orthorhombic In$_4$ScSe in Cmcm was studied in ML-r²SCAN, where its highest plasma frequency equals 4.67 eV.
Within ML-r²SCAN, AcBaGa2 in Cmcm is found to have a highest plasma frequency of 2.46 eV.
Within ML-r²SCAN, orthorhombic Ga$_{12}$La$_6$Mn$_{10}$Ni$_{15}$Zn$_7$ in Immm is found to have a highest plasma frequency of 2.93 eV.
monoclinic zirconium titanium indium nitride (Zr$_4$Ti$_2$In$_3$N$_3$) in C2/c was studied in ML-r²SCAN, where its highest plasma frequency equals 3.06 eV.
Within ML-r²SCAN, tetragonal intermetallic CaCo$_2$Zn$_9$ in I4$_1$/amd is found to have a highest plasma frequency of 2.91 eV.
Within ML-r²SCAN, Ba6Rh2Au in R3c is found to have a highest plasma frequency of 2.03 eV.
Within ML-r²SCAN, rhombohedral Al$_4$AuMgMnNi$_9$ in R-3m is found to have a highest plasma frequency of 5.07 eV.
Within ML-r²SCAN, Ba2IrPd3Sb4 in P-4m2 is found to have a highest plasma frequency of 4.64 eV.
tetragonal lanthanum magnesium vanadium germanide (La$_8$Mg$_3$V$_4$Ge$_9$) in P4/mmm was studied in ML-r²SCAN, where its highest plasma frequency equals 1.50 eV.
Within ML-r²SCAN, monoclinic intermetallic Cu$_5$Ag$_8$Hg$_6$Au$_5$ in Pm is found to have a highest plasma frequency of 7.18 eV.
UNi2Ge2 in I4/mmm was studied in ML-r²SCAN, where its highest plasma frequency equals 3.63 eV.
tetragonal intermetallic CePt$_3$Mg in I4mm was studied in ML-r²SCAN, where its highest plasma frequency equals 2.97 eV.